Rb4Th2P6Se18 (No. 2), arsenic incorporated on the selenium sublattice (As_Se) by ML-HSE06 (remark: further charges may be stable) => (+1/0) level relative to the valence band maximum 0.8 eV
CaSeO4 (I41/a), interstitial Li by ML-HSE06 (remark: further charges may be stable) => (+1/0) level relative to the valence band maximum 4.5 eV
CeOF2 (No. 29), native fluorine interstitial (F_i) by ML-r²SCAN+rVV10 with HSE06 band edges (remark: further charges may be stable) => (+1/0) level relative to the valence band maximum 1.1 eV
W2Zn2SrBa3O12 (No. 160), lanthanum incorporated on the strontium sublattice (La_Sr) by ML-r²SCAN with HSE06 band edges (remark: further charges may be stable) => (+1/0) level relative to the valence band maximum 3.9 eV
scandium orthoarsenate (No. 141), native oxygen interstitial (O_i) by ML-DD-RSH-CAM (remark: further charges may be stable) => (+1/0) level relative to the valence band maximum 2.5 eV
lead monosulfide (No. 225), chlorine incorporated on the sulfur sublattice (Cl_S) by ML-r²SCAN+rVV10 with HSE06 band edges (remark: further charges may be stable) => (+1/0) level relative to the valence band maximum 0.8 eV
RuPS (No. 14), chlorine incorporated on the sulfur sublattice (Cl_S) by ML-r²SCAN with HSE06 band edges (remark: further charges may be stable) => (+1/0) level relative to the valence band maximum 0.7 eV
SeO3 (R-3c), Cl on O's site by ML-r²SCAN with HSE06 band edges (remark: further charges may be stable) => (+1/0) level relative to the valence band maximum 2.4 eV